Surrogate-model predictions

compound  functional  remark  ideal work of separation (W_sep) [J m⁻²]
orthorhombic Y3Ge5 (001)/hexagonal Tc (10-10) stack  ML-r²SCAN+rVV10  -  3.59
B2 ThTe (100)/orthorhombic In4Se3 (010) stack  ML-r²SCAN+rVV10  this method failed a lab check: work of separation  1.85